Estimates, from a fitted model

For each compound: ML-estimated fusion temperature [kelvins]; ML-estimated thermal conductivity [W/(m K)]
LuHS = 1857 5.6
KHg3I4O12 = 749 0.68
Rh3Tl2O2 = 1136 10.6
Sc11Sb10 = 2203 25.4
AlHgIBr3 = 522 0.411
CsP = 909 0.90
Al2Te3As3Tl3 = 909 0.71
I4Ir = 708 1.34
TlTbSe2 = 1550 1.08
HoBrO = 1703 3.44
Sc57Ni13 = 1261 2.45
Co3AsBr3 = 813 1.64
PCl5 = 252 1.23
CsTbF4 = 1260 1.75
NbCu = 1511 41.8
GdIn2 = 1497 12.9
Pd50Mn35Sn15 = 1433 25.4
Al6Ag (Cmcm, no. 63) = 868 98
LaYb = 1145 15.4
Ce2Rh = 995 3.74
RbSn4 = 662 15.2
RbCuBr3 = 707 0.66
Al2CaSn2 = 1063 4.89
Bi1.92Ru1.98Ir0.02O6.88 = 1465 3.54
AlH9C3 = 304 3.83
SbTe = 846 1.05
CoCl3 = 515 1.89
I4Pb = 518 0.454
Sr4YBr3F8 = 1325 1.31
Cs2.96K0.04LaCl6 = 1050 0.62
SrZn12.4Co0.6 = 1025 26.6
CuTe3Br = 669 0.91